Machine-learning estimates for real and hypothetical materials.

With ML-r²SCAN with HSE06 band edges, we obtain for V on Pd's site in PdSiS4 (space group I-4) (in the growth that favours it most) (remark: further charges may be stable) an energy of formation for net charge +2 with the electron chemical potential at the VBM of 0.1 eV.
With ML-r²SCAN with HSE06 band edges, we obtain for a La-on-In antisite in tetragonal CaIn<sub>2</sub>La<sub>2</sub>O<sub>7</sub> (space group P4<sub>2</sub>/mnm) (Δμ at the growth limit of lowest defect ΔH<sub>f</sub>) (remark: further charges may be stable) an energy of formation for net charge +2 with the electron chemical potential at the VBM of 0.8 eV.
With ML-r²SCAN with HSE06 band edges, we obtain for a Ce-on-Ti antisite in monoclinic CeO<sub>9</sub>Pb<sub>3</sub>Ti<sub>2</sub> (space group Cm) (Δμ at the growth limit of lowest defect ΔH<sub>f</sub>) (remark: further charges may be stable) an energy of formation for net charge +2 with the electron chemical potential at the VBM of 0.9 eV.
Calculations on substitutional Hf on the Ti site in monoclinic In<sub>2</sub>O<sub>7</sub>Ti<sub>2</sub> (space group C2/m) (Δμ at the growth limit of lowest defect ΔH<sub>f</sub>) with ML-r²SCAN with HSE06 band edges (remark: further charges may be stable) yield an energy of formation for net charge +2 with the electron chemical potential at the VBM of -1.2 eV.
Calculations on a vacant O site in rhombohedral Al<sub>2</sub>B<sub>2</sub>O<sub>7</sub>Sr (space group R32) (Δμ at the growth limit of lowest defect ΔH<sub>f</sub>) with ML-r²SCAN with HSE06 band edges (remark: further charges may be stable) yield an energy of formation for net charge +2 with the electron chemical potential at the VBM of -3.2 eV.
With ML-r²SCAN with HSE06 band edges, we obtain for substitutional O on the Cl site in Suzuki phase CdCl<sub>8</sub>Na<sub>6</sub> (Δμ at the growth limit of lowest defect ΔH<sub>f</sub>) (remark: further charges may be stable) an energy of formation for net charge +2 with the electron chemical potential at the VBM of 0.6 eV.
With ML-r²SCAN+rVV10 with HSE06 band edges, we obtain for the Se self-interstitial in cubic Bi<sub>4</sub>Se<sub>8</sub>Si (space group F-43m) (Δμ at the growth limit of lowest defect ΔH<sub>f</sub>) (remark: further charges may be stable) an energy of formation for net charge +2 with the electron chemical potential at the VBM of 0.3 eV.
With ML-r²SCAN+rVV10 with HSE06 band edges, we obtain for a vacant Sb site in orthorhombic CsNa<sub>2</sub>Sb (space group P2<sub>1</sub>2<sub>1</sub>2) (Δμ at the growth limit of lowest defect ΔH<sub>f</sub>) (remark: further charges may be stable) an energy of formation for net charge +2 with the electron chemical potential at the VBM of -0.3 eV.
With ML-r²SCAN+rVV10 with HSE06 band edges, we obtain for substitutional Co on the Mg site in trigonal BaBi<sub>4</sub>Mg<sub>5</sub> (space group P-3m1) (Δμ at the growth limit of lowest defect ΔH<sub>f</sub>) (remark: further charges may be stable) an energy of formation for net charge +2 with the electron chemical potential at the VBM of 2.0 eV.
With ML-r²SCAN with HSE06 band edges, we obtain for a vacant Y site in monoclinic BaF<sub>5</sub>Y (space group C2/c) (Δμ at the growth limit of lowest defect ΔH<sub>f</sub>) (remark: further charges may be stable) an energy of formation for net charge +2 with the electron chemical potential at the VBM of 3.1 eV.
With ML-r²SCAN with HSE06 band edges, we obtain for a vacant C site in monoclinic Ba<sub>5</sub>C<sub>2</sub>N<sub>6</sub> (space group C2/m) (Δμ at the growth limit of lowest defect ΔH<sub>f</sub>) (remark: further charges may be stable) an energy of formation for net charge +2 with the electron chemical potential at the VBM of -0.9 eV.
Calculations on a vacant Pb site in rhombohedral GePb<sub>4</sub>Te<sub>5</sub> (space group R-3m) (Δμ at the growth limit of lowest defect ΔH<sub>f</sub>) with ML-r²SCAN+rVV10 with HSE06 band edges (remark: further charges may be stable) yield an energy of formation for net charge +2 with the electron chemical potential at the VBM of 1.4 eV.